Estimates, from a fitted model

At room temperature the ML-estimated melting point of RbYbI3 (Pm-3m, no. 221) is approximately 958 K.
At room temperature the ML-estimated melting point of CrI is approximately 998 K.
At room temperature the ML-estimated melting point of Re3Sb is approximately 2229 K.
At room temperature the ML-estimated melting point of Mn3Si7 is approximately 1292 K.